Estimated by a model fitted to DFT

an Ir3Si(001) [I4/mcm]/Nb3Ge(100) [Pm-3n] junction was studied in estimated r²SCAN+rVV10, where its work of separation equals 5.46 J/m².
Within estimated r²SCAN+rVV10, I4/m Ti5Se4(100) on Fd-3m Si(110) (remark: this method failed a lab check: work of separation) is found to have a work of separation of 1.38 J/m².
Zr(0001) in contact with LaScO3(001) (orthorhombic perovskite type) was studied in estimated r²SCAN+rVV10 (remark: this method failed a lab check: a work of adhesion's change between two substrates), where its work of separation equals 2.14 J/m².
Within estimated r²SCAN+rVV10, Pm-3m Sc3InN(110) on I-42d AgGaSe2(101) (remark: this method failed a lab check: work of separation) is found to have a work of separation of 2.08 J/m².
Be(0001) in contact with TiC(001) (rock salt type) was studied in estimated r²SCAN+rVV10 (remark: this method has passed no lab check, and failed one on pairs that react), where its work of separation equals 2.52 J/m².
Within estimated r²SCAN+rVV10, a Ta2N(0001) [P-31m]/RuAl2(001) [Fddd] junction (remark: this method failed a lab check: work of separation) is found to have a work of separation of 4.41 J/m².
a Pd3B(001) [Pnma]/ZnS(110) [F-43m] junction was studied in estimated r²SCAN+rVV10 (remark: this method failed a lab check: work of separation), where its work of separation equals 1.3 J/m².
Within estimated r²SCAN+rVV10, a TiAl(101) [P4/mmm]/LaInO3(110) [Pnma] junction (remark: this method failed a lab check: work of separation) is found to have a work of separation of 2.78 J/m².
Within estimated r²SCAN+rVV10, P21212 Pd7Se4(100) on Pm-3n Nb3Au(100) is found to have a work of separation of 4.11 J/m².
Within estimated r²SCAN+rVV10, a ZrTe3(001) [P21/m]/Ba2PbO4(001) [I4/mmm] junction (remark: this method failed a lab check: work of separation) is found to have a work of separation of 0.36 J/m².
a Bi(0001) [R-3m]/V3B4(001) [Immm] junction was studied in estimated r²SCAN+rVV10, where its work of separation equals 1.82 J/m².
V(110) in contact with HfO2(110) (polar orthorhombic hafnia structure) was studied in estimated r²SCAN+rVV10 (remark: this method failed a lab check: a work of adhesion's change between two substrates), where its work of separation equals 2.58 J/m².
a PtSb(10-10) [P63/mmc]/BaO2(001) [I4/mmm] junction was studied in estimated r²SCAN+rVV10 (remark: this method failed a lab check: work of separation), where its work of separation equals 0.39 J/m².
Within estimated r²SCAN+rVV10, Pm-3m SrTl(111) on Fm-3m ThN(111) is found to have a work of separation of 1.7 J/m².
Within estimated r²SCAN+rVV10, a ThRh3(100) [Pm-3m]/NdSe2(100) [P21/c] junction (remark: this method failed a lab check: work of separation) is found to have a work of separation of 2.88 J/m².
P42/mnm MoO2(001) on P4/nmm InBi(001) was studied in estimated r²SCAN+rVV10, where its work of separation equals 1.04 J/m².